ML-r2SCAN predicts that the (10-11) surface of V8Fe2Si5W9 (R-3m) has an E_vac − EF of 4.3 eV.

ML-r2SCAN gives SrDy2Te4 (strontium dysprosium telluride) (Pnma, #62) a mean κ_lat at 300 K with no phonon–isotope scattering (r2SCAN phonon BTE) of 1.2 W m-1 K-1.